Machine-learning estimates for possibly hypothetical materials (not simulated directly):

scandium indium telluride (Sc3InTe6) (space group #36), point defect In_{Te} by ML-DD-RSH-CAM (remark: further charges may be stable) -> (+1/0) CTL above the VBM 1.04 eV
non-crystalline Ge23As5S72 by ML-r2SCAN+rVV10 (remark: a learned potential made the glass) -> Young's modulus 12.3 GPa
SiOSe (space group #198), temperature: 300 by ML-r2SCAN -> isotopically pure average lattice thermal conductivity at 300 K (r2SCAN, BTE) 1.86 W/m-K
P21/m Ta2Se3(10-1) contact on I-42m Zr3GeO8(001) by ML-r2SCAN+rVV10 with HSE06 band edges (remark: this method failed a lab check) -> Φ_Bn 1.61 eV
amorphous Al63Si37 oxide by ML-r2SCAN (remark: a learned potential made the glass) -> formation energy E_f -3.03 eV atom⁻¹
LaVO4 (space group I41/amd) by ML-G0W0 with spin-orbit coupling -> predicted band gap 5.32 eV
NaLa(TeO4)2·Fe2O (space group #152) by ML-r2SCAN -> effective mass of holes 3.9 m_0
non-crystalline Ge26Te59S15 by ML-r2SCAN+rVV10 (remark: a learned potential made the glass) -> ΔE_f -0.01 eV atom⁻¹
La0.5Bi0.5LuO3/SrSnO3 on La0.5Bi0.5In0.5Y0.5O3(001) by an ML model of a dielectric-dependent hybrid + spin-orbit coupling (remark: this method failed a lab check) -> barrier height for holes going from La0.5Bi0.5LuO3 to SrSnO3 1.43 eV
LaSc0.25Al0.75O3–LaAlO3 heterointerface, strained to GdScO3 (001) by an ML model of a dielectric-dependent hybrid + spin-orbit coupling (remark: this method failed a lab check) -> barrier height for electrons going from LaAl0.75Sc0.25O3 to LaAlO3 -0.52 eV
C11H14OS (space group P-1), (010) surface, from the bulk band edges by ML-r2SCAN -> E_vac − E_VBM 4.90 eV
copper molybdenum oxide (CuMoO3) (space group #187), point defect v_{Mo}^×, Mo-rich limit by ML-r2SCAN -> E_form 4.98 eV
SrBePH (space group #166) by ML-r2SCAN -> enthalpy of formation -0.82 eV atom⁻¹
Pd-Ag compound PdAg8 (space group #139), (301) surface by ML-r2SCAN -> specific surface energy 0.98 J m-2
gold containing dissolved fluorine at 550 kelvin by ML-r2SCAN -> grain boundary segregation free energy -0.46 eV
YZn/InAlAs2(110) metal-semiconductor junction by ML-r2SCAN -> specific interface energy γ_i -1.12 J m-2
silver scandium sulfide (AgScS2) (space group #164) by ML-r2SCAN+rVV10 -> effective mass of holes 0.57 m_0
Fr6BiS3I18Cl (space group #2) by ML-HSE06 -> predicted band gap 1.97 eV
RbLiSO4 (space group #14) by ML-r2SCAN and HSE06 -> electronic contribution to the dielectric constant 2.18
calcium zinc oxide (Ca4ZnO5) (space group #166) by ML-r2SCAN -> rigidity modulus 65 GPa
SmMoO4At (space group #2) by ML-r2SCAN -> rigidity modulus 20.9 GPa
amorphous Si50Ta38Al12 oxide by ML-r2SCAN+rVV10 (remark: a learned potential made the glass) -> dens. 4.38 g/cm³
K2Zn2SnSe4S2 (space group #36), (110) surface by ML-r2SCAN+rVV10 -> E_vac − E_VBM 4.82 eV
potassium gadolinium copper sulfide (KGd2CuS4) (space group #63), (101) surface by ML-r2SCAN -> specific surface energy 0.57 J m-2
amorphous Zr57W43 oxide by ML-r2SCAN+rVV10 (remark: a learned potential made the glass) -> Young's modulus 74 GPa
TiNi2Ga on β-Ga2O3(-201) by ML-r2SCAN -> specific interface energy γ_i -0.21 J m-2
amorphous SiO2/HfO2 stack with an oxide layer whose cations are 75% thorium and 25% samarium by ML-r2SCAN (remark: a learned potential made the glass; this method failed a lab check; the HfO2 is largely crystalline) -> shift in threshold voltage -0.405 V
Ti3V3Pt2 (space group Pmm2), (122) surface by ML-r2SCAN -> E_vac − E_F 3.98 eV
amorphous In50W26Sn24 oxide by ML-r2SCAN+rVV10 (remark: a learned potential made the glass) -> ΔE_f -1.93 eV atom⁻¹
KSr3Ir2Ta2O12 (space group #86), point defect v_{O}^×, O-rich limit by ML-PBEsol -> E_form 4.28 eV
cesium titanium tantalum oxide (CsTiTa2O6) (space group #193) by ML-r2SCAN -> rigidity modulus 31.5 GPa
V2O4F (space group #12) by ML-r2SCAN+U -> rigidity modulus 37.9 GPa